Machine-learning estimates, not calculations

| Formula | Case | Method | Result |
|---|---|---|---|
| rock-salt MgO | Se on O moving with a neighbouring V_O in charge state 0 | ML-estimated r2SCAN | migration barrier 4.88 eV |
| rutile TiO2 | Au_i in the +2 charge state | estimated HSE06 | diffusion barrier 0.76 eV |